# Approximate values from a learned model for known or invented materials

We ran ML-r²SCAN on Cd on amorphous Al2O3 (remark: a learned potential made the glass) and found that its ideal work of separation with unrelaxed surfaces is 0.45 J/m².
When crystalline Hf3MoN4/a-SiO2 is calculated with ML-r²SCAN (remark: a learned potential made the glass), the ideal work of separation with unrelaxed surfaces is 0.62 J/m².
We ran ML-r²SCAN on crystalline WAlC2/a-Al2O3, with 7 O/nm² at the interface (remark: a learned potential made the glass) and found that its ideal work of separation with unrelaxed surfaces is 2.05 J/m².
When SrNi/a-Al2O3 is calculated with ML-r²SCAN (remark: a learned potential made the glass), the ideal work of separation with unrelaxed surfaces is 2.00 J/m².
When crystalline SrMoN2/a-HfSiO4, with 7 O/nm² at the interface is calculated with ML-r²SCAN (remark: a learned potential made the glass), the ideal work of separation with unrelaxed surfaces is 2.45 J/m².
When largely disordered NbMg/a-HfO2 is calculated with ML-r²SCAN (remark: a learned potential made the glass), the ideal work of separation with unrelaxed surfaces is 2.76 J/m².
When largely disordered AlZn/a-ZrO2, with 4.5 O/nm² at the interface is calculated with ML-r²SCAN (remark: a learned potential made the glass), the ideal work of separation with unrelaxed surfaces is 3.60 J/m².
When crystalline W3Cr/a-HfO2, with 7 O/nm² at the interface is calculated with ML-r²SCAN (remark: a learned potential made the glass), the ideal work of separation with unrelaxed surfaces is 2.73 J/m².
We ran ML-r²SCAN on Re3Ru/a-HfO2 (remark: a learned potential made the glass) and found that its ideal work of separation with unrelaxed surfaces is 2.41 J/m².
We ran ML-r²SCAN on crystalline MoNb on amorphous HfSiO4 with 4.5 O/nm² between them (remark: a learned potential made the glass) and found that its ideal work of separation with unrelaxed surfaces is 1.63 J/m².
When Mg3Pt/a-Al2O3 is calculated with ML-r²SCAN (remark: a learned potential made the glass), the ideal work of separation with unrelaxed surfaces is 1.70 J/m².
When BiZr/a-HfSiO4 is calculated with ML-r²SCAN (remark: a learned potential made the glass), the ideal work of separation with unrelaxed surfaces is 0.51 J/m².
We ran ML-r²SCAN on SrTl/a-SiO2 (remark: a learned potential made the glass) and found that its ideal work of separation with unrelaxed surfaces is 1.90 J/m².
We ran ML-r²SCAN on crystalline Hf3LaN4/a-HfO2 (remark: a learned potential made the glass) and found that its ideal work of separation with unrelaxed surfaces is 2.49 J/m².
When crystalline NbAlN2/a-HfO2 is calculated with ML-r²SCAN (remark: a learned potential made the glass), the ideal work of separation with unrelaxed surfaces is 2.95 J/m².
We ran ML-r²SCAN on crystalline MoAlN2 on amorphous ZrO2 (remark: a learned potential made the glass) and found that its ideal work of separation with unrelaxed surfaces is 2.81 J/m².
When crystalline IrZn/a-HfO2 is calculated with ML-r²SCAN (remark: a learned potential made the glass), the ideal work of separation with unrelaxed surfaces is 1.51 J/m².
When IrW/a-HfSiO4 is calculated with ML-r²SCAN (remark: a learned potential made the glass), the ideal work of separation with unrelaxed surfaces is 1.55 J/m².
We ran ML-r²SCAN on Mg3Sc/a-SiO2 (remark: a learned potential made the glass) and found that its ideal work of separation with unrelaxed surfaces is 1.42 J/m².
When MoAl/a-Al2O3 is calculated with ML-r²SCAN (remark: a learned potential made the glass), the ideal work of separation with unrelaxed surfaces is 1.59 J/m².
When largely disordered Tl3Pt/a-HfO2 is calculated with ML-r²SCAN (remark: a learned potential made the glass), the ideal work of separation with unrelaxed surfaces is 0.42 J/m².
When Mn3In/a-ZrO2 is calculated with ML-r²SCAN (remark: a learned potential made the glass), the ideal work of separation with unrelaxed surfaces is 0.81 J/m².
When crystalline WN/a-HfSiO4, with 7 O/nm² at the interface is calculated with ML-r²SCAN (remark: a learned potential made the glass), the ideal work of separation with unrelaxed surfaces is 2.36 J/m².
We ran ML-r²SCAN on largely disordered LaZr on amorphous HfO2 with 4.5 O/nm² between them (remark: a learned potential made the glass) and found that its ideal work of separation with unrelaxed surfaces is 3.64 J/m².
When Ir3Co/a-ZrO2 is calculated with ML-r²SCAN (remark: a learned potential made the glass), the ideal work of separation with unrelaxed surfaces is 2.02 J/m².
When Zr/a-ZrO2, with 4.5 O/nm² at the interface is calculated with ML-r²SCAN (remark: a learned potential made the glass), the ideal work of separation with unrelaxed surfaces is 3.92 J/m².
When crystalline AlW/a-SiO2 is calculated with ML-r²SCAN (remark: a learned potential made the glass), the ideal work of separation with unrelaxed surfaces is 1.38 J/m².
We ran ML-r²SCAN on Ca3Ir/a-ZrO2 (remark: a learned potential made the glass) and found that its ideal work of separation with unrelaxed surfaces is 3.03 J/m².
We ran ML-r²SCAN on Os3Hf/a-ZrO2, with 7 O/nm² at the interface (remark: a learned potential made the glass) and found that its ideal work of separation with unrelaxed surfaces is 3.50 J/m².
When Al3Zr/a-Al2O3, with 4.5 O/nm² at the interface is calculated with ML-r²SCAN (remark: a learned potential made the glass), the ideal work of separation with unrelaxed surfaces is 2.33 J/m².
When NbTa on amorphous HfO2 is calculated with ML-r²SCAN (remark: a learned potential made the glass), the ideal work of separation with unrelaxed surfaces is 3.24 J/m².
When V3Tc/a-HfO2 is calculated with ML-r²SCAN (remark: a learned potential made the glass), the ideal work of separation with unrelaxed surfaces is 3.23 J/m².